Pt₂Ni₈Sb (C2/m, #12) / ML-DFT-r2SCAN / bare Drude plasma energy 4.07 eV
InPt₂Ce₆ (Immm, #71) / ML-DFT-r2SCAN / bare Drude plasma energy 1.53 eV
Ca2MgAu6 (P-3m1) / ML-DFT-r2SCAN / bare Drude plasma energy 5.20 eV
CoCaGe₂ (Cmcm, #63) / ML-DFT-r2SCAN / bare Drude plasma energy 4.13 eV